Neither calculated nor measured, every value below is a machine-learned model's estimate of what the named method would find. Some random noise has been added.

Note that the estimated r2SCAN+rVV10 relaxed work of separation (impurity left on the energetically preferred surface) for Cu(111) deposited over 11.2 B atoms per square nanometre on NiGe(011) (remark: this method has passed no lab check, and failed one on pairs that react) is 2.2 J m⁻².
Q: What is the estimated hybrid DFT (HSE06) binding energy (positive if they attract) (between neutral defects) for substitutional Cl on the O site complexed with substitutional S on the O site in hafnon (hafnium(IV) silicate)? A: 0.2 eV.
In the case of Sb(0001) deposited over 0.29 ML of B on MoO2(010) (remark: not checked against measurements), the relaxed separation work (lower of the values for leaving the impurity on the film or on the substrate) from estimated DFT (r2SCAN) is 0.0 J m⁻².
For a system consisting of an interstitial W atom at the interface that Ge(111) forms with Mo2B (remark: an idealized interface), the estimated DFT (r2SCAN) interface segregation energy (referenced to the dopant inside the semiconductor, negative if the best interface site attracts it) is about -3.39 eV.
Estimated DFT (r2SCAN) predicts the segregation energy (final minus initial energy as the dopant leaves the semiconductor interior for the best interface site) for an extra Ni atom between lattice sites at the buried interface of Cr3Si (A15)-covered Si(100) (remark: an idealized interface) to be about -2.01 eV.
